Surrogate-model predictions

P-6m2 WC(10-11) on R-3m LaCuO2(01-12) was studied in ML-predicted r²SCAN+rVV10 (remark: this method failed a lab check: work of separation), where its work of separation equals 2 J/m².